# Estimates from a network trained on simulations for known or invented materials (not calculations)

amorphous SiO2/HfO2 with an oxide layer of 50% Cs and 50% Hg by ML-r2SCAN (remark: a learned potential made the glass; this method failed a lab check; the HfO2 is largely crystalline) => threshold shift -1.664 V
a-SiO2/TiO_x/a-HfO2 (10.9×10¹⁴ Ti atoms/cm² in the interlayer) by ML-r2SCAN (remark: a learned potential made the glass; this method failed a lab check; the HfO2 is largely crystalline) => threshold shift -0.090 V
amorphous SiO2/HfO2 with an oxide layer of Ga, at 10.9×10¹⁴ cations/cm² by ML-r2SCAN (remark: a learned potential made the glass; this method failed a lab check; the HfO2 is largely crystalline) => threshold shift 0.134 V
amorphous SiO2/HfO2 with a mixed-oxide dipole layer (50% Li, 50% Mo) by ML-r2SCAN (remark: a learned potential made the glass; this method failed a lab check; the HfO2 is largely crystalline) => threshold shift -0.761 V
amorphous SiO2/HfO2 with a mixed-oxide dipole layer (50% Sc, 50% Te) by ML-r2SCAN (remark: a learned potential made the glass; this method failed a lab check; the HfO2 is largely crystalline) => threshold shift -0.478 V
amorphous SiO2/HfO2 with an oxide layer of 50% Sc and 50% Rb by ML-r2SCAN (remark: a learned potential made the glass; this method failed a lab check; the HfO2 is largely crystalline) => threshold shift -1.118 V
a-SiO2/PO_x/a-HfO2 (3.6×10¹⁴ P atoms/cm² in the interlayer) by ML-r2SCAN (remark: a learned potential made the glass; this method failed a lab check; the HfO2 is largely crystalline) => threshold shift -0.478 V
amorphous SiO2/HfO2 with a mixed-oxide dipole layer (75% Lu, 25% Na) by ML-r2SCAN (remark: a learned potential made the glass; this method failed a lab check; the HfO2 is largely crystalline) => threshold shift -0.691 V
amorphous SiO2/HfO2 with a mixed-oxide dipole layer (75% Sr, 25% Ac) by ML-r2SCAN (remark: a learned potential made the glass; this method failed a lab check; the HfO2 is largely crystalline) => threshold shift -1.047 V
amorphous SiO2/HfO2 with a mixed-oxide dipole layer (75% Ge, 25% Tl) by ML-r2SCAN (remark: a learned potential made the glass; this method failed a lab check; the HfO2 is largely crystalline) => threshold shift -0.508 V
amorphous SiO2/HfO2 with a mixed-oxide dipole layer (75% Tb, 25% Ta) by ML-r2SCAN (remark: a learned potential made the glass; this method failed a lab check; the HfO2 is largely crystalline) => threshold shift -0.288 V
a-SiO2/a-HfO2 heterostructure with a ternary oxide interlayer of 50 cation% Ba and 50 cation% Tm at a cation sheet density of 10.9×10¹⁴ cm⁻² by ML-r2SCAN (remark: a learned potential made the glass; this method failed a lab check; the HfO2 is largely crystalline) => threshold shift -0.888 V
a-SiO2/NdO_x/a-HfO2 (3.6×10¹⁴ Nd atoms/cm² in the interlayer) by ML-r2SCAN (remark: a learned potential made the glass; this method failed a lab check; the HfO2 is largely crystalline) => threshold shift -0.574 V
amorphous SiO2/HfO2 with a mixed-oxide dipole layer (50% Ca, 50% V) by ML-r2SCAN (remark: a learned potential made the glass; this method failed a lab check; the HfO2 is largely crystalline) => threshold shift -0.462 V
amorphous SiO2/HfO2 with an oxide layer of 50% Na and 50% Tm by ML-r2SCAN (remark: a learned potential made the glass; this method failed a lab check; the HfO2 is largely crystalline) => threshold shift -1.033 V
amorphous SiO2/HfO2 with a mixed-oxide dipole layer (75% Pm, 25% W) by ML-r2SCAN (remark: a learned potential made the glass; this method failed a lab check; the HfO2 is largely crystalline) => threshold shift -0.403 V
amorphous SiO2/HfO2 with a mixed-oxide dipole layer (75% Ti, 25% Sn) by ML-r2SCAN (remark: a learned potential made the glass; this method failed a lab check; the HfO2 is largely crystalline) => threshold shift -0.130 V
amorphous SiO2/HfO2 with a mixed-oxide dipole layer (50% Tc, 50% Y) by ML-r2SCAN (remark: a learned potential made the glass; this method failed a lab check; the HfO2 is largely crystalline) => threshold shift -0.296 V
amorphous SiO2/HfO2 with a mixed-oxide dipole layer (75% Ac, 25% Th) by ML-r2SCAN (remark: a learned potential made the glass; this method failed a lab check; the HfO2 is largely crystalline) => threshold shift -0.552 V
amorphous SiO2/HfO2 with a mixed-oxide dipole layer (75% B, 25% Tl) by ML-r2SCAN (remark: a learned potential made the glass; this method failed a lab check; the HfO2 is largely crystalline) => threshold shift -0.649 V
amorphous SiO2/HfO2 with a mixed-oxide dipole layer (75% Bi, 25% Ca) by ML-r2SCAN (remark: a learned potential made the glass; this method failed a lab check; the HfO2 is largely crystalline) => threshold shift -0.807 V
amorphous SiO2/HfO2 with an oxide layer of V by ML-r2SCAN (remark: a learned potential made the glass; this method failed a lab check; the HfO2 is largely crystalline) => threshold shift -0.233 V
amorphous SiO2/HfO2 with an oxide layer of 75% Ge and 25% B by ML-r2SCAN (remark: a learned potential made the glass; this method failed a lab check; the HfO2 is largely crystalline) => threshold shift -0.106 V
amorphous SiO2/HfO2 with a mixed-oxide dipole layer (50% Al, 50% Tm) by ML-r2SCAN (remark: a learned potential made the glass; this method failed a lab check; the HfO2 is largely crystalline) => threshold shift -0.090 V